Estimated by a model fitted to DFT

ML-HSE06 predicts that the $\mathrm{B_{Si}}$–$\mathrm{Al_{C}}$ center in 4H-SiC (remark: shallow levels aren't counted) has a (+1/0) level's depth below the conduction band minimum of 2.26 eV.

estimated HSE06 gives the $\mathrm{Mg_{Al}}$–$\mathrm{Fe_{Al}}$ center in alpha-Al$_{2}$O$_{3}$ (remark: shallow levels aren't counted) a (-2/-3) level's depth below the conduction band minimum of 0.12 eV.